Estimates for ideal, clean interfaces

YPt3 (111) on Ge (111) | ML-estimated r2SCAN+rVV10 (remark: this method failed a lab check: work of separation) | interfacial work of separation: 2.7 J m-2
TaON (100) on BaSiF6 (10-10) | ML-estimated r2SCAN+rVV10 | interfacial work of separation: 0.8 J m-2
HoTe (100) on Ti (10-10) | ML-estimated r2SCAN+rVV10 | interfacial work of separation: 2.2 J m-2
Mo2C (101) on CoPt (101) | ML-estimated r2SCAN+rVV10 | interfacial work of separation: 3.7 J m-2
P2/c GdTaO4(001) on R-3m KYS2(10-14) | ML-estimated r2SCAN+rVV10 | interfacial work of separation: 0.7 J m-2
Ca(111) on SiO2(110) (rutile structure) | ML-estimated r2SCAN+rVV10 (remark: this method failed a lab check: a work of adhesion's change between two substrates) | interfacial work of separation: 1.6 J m-2
TaSi2 (0001) on K2MgH4 (001) | ML-estimated r2SCAN+rVV10 (remark: this method failed a lab check: work of separation) | interfacial work of separation: 1 J m-2
LaSn3 (111) on Ca3GeO (011) | ML-estimated r2SCAN+rVV10 (remark: this method failed a lab check: work of separation) | interfacial work of separation: 1.7 J m-2